Surrogate-model predictions

formula & symmetry & case & theory & result \\
\hline
beta-Ga2O3 & C2/m & Na on Ga's site next to Ti on Ga's site & surrogate HSE06 & fixed-charge binding energy for Na_Ga(0) + Ti_Ga(+1) → Na_Ga–Ti_Ga(+1) 0.48 eV \\
β-Si3N4 & P63/m & complex of In on the Si site and Y substituting for Si & estimated HSE06 & stabilization energy of the pair in In_Si(-1) + Y_Si(0) → In_Si–Y_Si(-1) 0.11 eV \\
Hf0.5Zr0.5O2 in hafnia's polar orthorhombic form, with Hf and Zr in alternate (001) planes & - & magnesium at a zirconium site next to an extra, interstitial hydrogen atom & ML-estimated HSE06 & binding energy of the neutral pair 4.73 eV \\
CuAu-type InGaAs2 & - & one Fe atom in place of a host In atom adjacent to Al substituting for Ga, an ordered alloy & estimated HSE06 & binding energy of the complex formed via Al_Ga(0) + Fe_In(-1) → Al_Ga–Fe_In(-1) -0.02 eV \\
alpha-quartz SiO2 & P3221 & Li on Si's site next to interstitial Li & surrogate HSE06 & binding energy (positive if they attract) (Li_Si(-1) + Li_i(+1) → Li_Si–Li_i(0)) 2.42 eV \\
monoclinic ZrO2 & - & Ca on the Zr site paired with a Be atom at an interstitial site & ML-HSE06 & fixed-charge binding energy (q = +2) 0.41 eV \\
α-Al2O3 & - & interstitial Cu as a nearest neighbour of substitutional P on the O site & ML-predicted HSE06 & binding energy (positive if they attract) (Fermi level at the valence band's top) -3.48 eV \\
wurtzite AlN & - & V_N vacancy beside In on the Al site & surrogate HSE06 & binding energy (positive if they attract) (In_Al(0) + v_N(+1) → In_Al–v_N(+1)) 0.83 eV \\